Output of a DFT surrogate for known or invented materials (not first-principles results)

1. TaTi3 in Pm-3m, (221) surface: ML-r2SCAN γ_surf 2.16 J/m2